TiMnRhPt (I-4m2) | ML-r²SCAN | imaginary part of the dielectric constant due to interband transitions at 1.5 eV 27.7
RbBaPtAu2 (Cmcm) | ML-r²SCAN | imaginary part of the dielectric constant due to interband transitions at 1.5 eV 9.2
Sc2Pd4GeSb (Amm2) | ML-r²SCAN | imaginary part of the dielectric constant due to interband transitions at 1.5 eV 22.2
Sr2PdGa3 (P6_322) | ML-r²SCAN | imaginary part of the dielectric constant due to interband transitions at 1.5 eV 21.2
Ca2Pt4Ge3Bi (P-4m2) | ML-r²SCAN | imaginary part of the dielectric constant due to interband transitions at 1.5 eV 21.1
Hf3RuIr2 (Pbcn) | ML-r²SCAN | imaginary part of the dielectric constant due to interband transitions at 1.5 eV 20.5
La2Co5Ga (Cmcm) | ML-r²SCAN | imaginary part of the dielectric constant due to interband transitions at 1.5 eV 29.4
ScAgC (P4_2/mmc) | ML-r²SCAN | imaginary part of the dielectric constant due to interband transitions at 1.5 eV 17.0